Estimates, from a fitted model

# ML-estimated energy gap [eV]; ML-estimated volume modulus [gigapascals]
Ge2Lu2Se7: 1.70, 41.7
Al1.98Ga0.02S3: 3.95, 93
GdEuO3: 3.67, 142
Zn0.8Mg0.2CN2: 4.32, 73
CaBr1.5Cl0.5: 6.72, 20.2
Al3O6Yb: 4.23, 186
AgRhS2: 1.09, 87
Al0.135Ga0.3468Si0.0182In0.5P: 2.06, 78
In1.35Ga0.65HgSe4: 1.64, 35.6
ZrS0.1Se1.9: 1.11, 36.4
BO6SbTi: 3.20, 150
Ag2MnSnS4: 1.87, 52
Nd2Se2.99Te0.01: 1.87, 74
DyGd(PS4)2: 2.98, 45.0
Ti0.9V0.1O2: 2.80, 202
Ag2CdO2Se2Si (C2): 2.06, 51